These calculated values have been blurred a little, so none is exact

Compound & Space group & System & Functional & Remark & Result \\
\hline
4H-SiC & P63mc & substitutional Ge on the Si site next to P substituting for C & approximate HSE06 & - & binding energy (positive if they attract) (between neutral defects) 0.37 eV \\
monoclinic HfO2 & P21/c & nearest-neighbor pair of substitutional Zr on the Hf sublattice and a F_O substitution & approximate HSE06 & - & binding energy of the neutral pair 0.21 eV \\
zinc-blende InP & - & indium vacancy beside substitutional selenium on the phosphorus sublattice & approximate HSE06 & Se_P–v_In can rearrange into a lower defect; v_In can rearrange into a lower defect & charge-conserving binding energy for Se_P(+1) + v_In(-3) → Se_P–v_In(-2) 1.72 eV \\
zinc-blende GaAs & - & one C atom in place of a host As atom immediately neighbouring H at an interstitial site & approximate HSE06 & - & binding energy evaluated at mid-gap 1.8 eV \\
monoclinic ZrO2 & - & C on the O site paired with a Mg_Zr substitution & approximate HSE06 & the host may rearrange around C_O–Mg_Zr(+6); C_O–Mg_Zr(+6) may not be converged; C_O(+6) may not be converged & binding energy (positive if they attract) (C_O(+6) + Mg_Zr(0) → C_O–Mg_Zr(+6)) 1.84 eV \\
α-quartz SiO2 & P3221 & F_i defect with an interstitial H atom as its nearest neighbour & approximate HSE06 & F_i can rearrange into a lower defect & charge-neutral pair binding energy 5.76 eV \\
diamond cubic Si & - & 1NN complex of O at an interstitial site with a single In atom replacing Si & approximate HSE06 & - & binding energy for E_F pinned at the valence band's top 0.36 eV \\
zinc-blende ZnSe & F-43m & 1NN complex of a single Zn vacancy with the H interstitial & approximate HSE06 & - & binding energy (positive if they attract) (v_Zn(-2) + H_i(+1) → v_Zn–H_i(-1)) 1.92 eV \\
MgO & Fm-3m & O vacancy paired with the O vacancy & approximate HSE06 & - & binding energy (positive if they attract) (v_O(0) + v_O(0) → v_O–v_O(0)) 0.17 eV \\
In0.5Ga0.5As, with In and Ga in alternate (001) planes (the real alloy is mostly random) & - & Si on Ga's site next to a vacancy of Ga & approximate HSE06 & Si_Ga–v_Ga can rearrange into a lower defect; v_Ga can rearrange into a lower defect & neutral complex dissociation energy 0.68 eV \\
wurtzite AlN & - & O at a site normally held by N and O on the N sublattice on neighbouring sites & approximate HSE06 & - & energy lowering upon pairing, O_N(-1) + O_N(-1) → O_N–O_N(-2) 0.54 eV \\
α-quartz GeO2 & P3121 & 1NN complex of the Y_Ge substitutional defect with the N-on-O substitution & approximate HSE06 & N_O–Y_Ge can rearrange into a lower defect; Y_Ge can rearrange into a lower defect & complex binding energy for total charge 0 0.74 eV \\
wurtzite GaN & - & Sn replacing a Ga atom paired with a N_i interstitial & approximate HSE06 & - & energy released by the reaction Sn_Ga(+1) + N_i(+1) → Sn_Ga–N_i(+2) -0.63 eV \\
zinc-blende CdTe & - & In_Cd-V_Te pair & approximate HSE06 & - & binding energy (attraction positive) for In_Cd(+1) + v_Te(+2) → In_Cd–v_Te(+3) -1.03 eV \\
β-Si3N4 & P63/m & complex of a single Ge atom replacing Si and a single P atom replacing Si at nearest-neighbour separation & approximate HSE06 & Ge_Si–P_Si(-5) has rearranged away from the named sites; some electrons of Ge_Si–P_Si(-5) may be the host's own; Ge_Si–P_Si(-5) may not be converged; some electrons of P_Si(-3) may be the host's own & binding energy of the -5 complex -1.49 eV \\
HfZrO4 & Pc & V_O-V_Zr pair, an ordered alloy & approximate HSE06 & v_Zr can rearrange into a lower defect & complex binding energy, v_O(0) + v_Zr(-4) → v_O–v_Zr(-4) 0.48 eV \\